A fitted model's guesses for materials that may not exist (not calculations)

AuK₃Te₂ (No. 167) was studied in ML-HSE, where its estimated energy gap equals 2.91 eV. Within ML-r²SCAN+rVV10, the (100) Be₂CuN₅P₂ surface (No. 36) is found to have an ionization potential of 4.95 eV. BF₃Pb₁₈Rh₂ (No. 38) was studied in ML-r²SCAN+rVV10, where its plasma energy equals 3.01 eV. the (101) LaP₂ surface (No. 14) was studied in ML-r²SCAN, where its surface energy γ equals 0.82 J/m2.